formula, theory, remark, energy of formation ΔEf [eV atom⁻¹]
Mg0.65B0.35O0.612N0.375 glass, ML-r²SCAN+rVV10, a learned potential made the glass, -2.10
54.3SiO2–23.4TiO2–16CaO–6.4Li2O glass (mol%), ML-r²SCAN+rVV10, a learned potential made the glass, -3.08
glassy W54B19Mo27, ML-DFT-r2SCAN, a learned potential made the glass, 0.21
amorphous Cu53Ta47 oxide, ML-r²SCAN+rVV10, a learned potential made the glass, -2.33
Ta22Ge26Te52 glass, ML-r²SCAN+rVV10, a learned potential made the glass, -0.12
amorphous Fe45Al36Ti19 oxynitride with 51% N, ML-r²SCAN+rVV10, a learned potential made the glass, -1.76
glassy Fe58Ti25B10Si7, ML-DFT-r2SCAN, a learned potential made the glass, -0.09
31.6La2O3–44.7ZrO2–23.7CaO glass (mol%), ML-r²SCAN+rVV10, a learned potential made the glass, -3.64
97B2O3–3Y2O3 glass (mol%), ML-r²SCAN+rVV10, a learned potential made the glass, -2.62
49.3Ta2O5–50.7SiO2 glass (mol%), ML-r²SCAN+rVV10, a learned potential made the glass, -3.00
Si0.87Zr0.13O1.172N0.552 glass, ML-r²SCAN+rVV10, a learned potential made the glass, -2.34
Si34Ge14Te52 glass, ML-r²SCAN+rVV10, a learned potential made the glass, 0.06
amorphous Mo54Si46 oxide, ML-r²SCAN+rVV10, a learned potential made the glass, -2.54
39.7Ga2O3–32.8B2O3–27.6ZrO2 glass (mol%), ML-r²SCAN+rVV10, a learned potential made the glass, -2.48
amorphous Sc52Si36Li12 oxide, ML-r²SCAN+rVV10, a learned potential made the glass, -3.35
glassy Co58Pt24B18, ML-DFT-r2SCAN, a learned potential made the glass, -0.03
amorphous Si85La15 oxynitride with 31% N, ML-r²SCAN+rVV10, a learned potential made the glass, -2.44
amorphous Sb25Ge4Se71, ML-r²SCAN+rVV10, a learned potential made the glass, -0.10
glassy Nb78B22 (2.207 g/cc), ML-r²SCAN+rVV10, a learned potential made the glass, 0.02
amorphous Ni63W37, ML-DFT-r2SCAN, a learned potential made the glass, 0.17
amorphous Ta94La6 oxide, ML-r²SCAN+rVV10, a learned potential made the glass, -3.08
amorphous Si92Hf8 oxynitride with 50% N, ML-r²SCAN+rVV10, a learned potential made the glass, -1.97
Sb25Ge17Si9Te49 glass, ML-r²SCAN+rVV10, a learned potential made the glass, 0.05
La55N45 glass (2.300 g/cc), ML-r²SCAN+rVV10, a learned potential made the glass, -1.41